According to ML-r²SCAN+rVV10, amorphous Si24Sb9As5Se62 (remark: a learned potential made the glass) has a material density of 3.74 g/cm³.

According to ML-r²SCAN with HSE06 band edges, Te on Sn's site in Cu2MgSnSe4 (I-42m) (remark: further charges may be stable) has a (0/−1) charge transition level above the VBM of 1.06 eV.

According to ML-DFT (r2SCAN), ZnCu2Ca (P63/mmc) has a shear modulus of 27.4 GPa.

According to ML-r²SCAN+rVV10, P42/mnm CoGa3(100) on Pbcn W2C(010) (remark: this method failed a lab check) has an ideal work of separation (W_sep) of 3.95 J m⁻².

At the ML-HSE06 + SOC level, the AlAs/InAsP (P fraction 0.625) heterojunction, (001) orientation, at the in-plane lattice constant of InP (remark: this method failed a lab check) shows a CBO (InAs0.375P0.625 relative to AlAs) of -0.51 eV.

According to ML-r²SCAN+rVV10, LiCuGaAlS4 (P-1) has a K0 of 60 GPa.

According to ML-HSE06 with spin-orbit coupling where it matters, averaged at 300 K, over all directions, SnPbBaSe4 (Ama2) has an average effective mass of holes with the HSE06 hybrid functional of 1.08 mₑ.

At the ML-DFT (r2SCAN) level, a neutral Te vacancy in YCd2Te4 (I41/a) (Te-rich) shows a defect formation energy of 0.83 eV.